Predictions of a model fitted to DFT (not simulated directly).

When amorphous Nb46Fe31La23 oxide is calculated with ML-r2SCAN meta-GGA (remark: a learned potential made the glass), the static dielectric constant is 21.8. When the Ga₀.₈₁₂₅Al₀.₁₈₇₅P/MgSe₀.₁₂₅S₀.₈₇₅ heterojunction on a (001) GaAs substrate is calculated with ML-HSE06 + spin-orbit coupling (remark: this method failed a lab check), the VBO (Al₀.₁₈₇₅Ga₀.₈₁₂₅P − MgS₀.₈₇₅Se₀.₁₂₅) is 1.97 eV.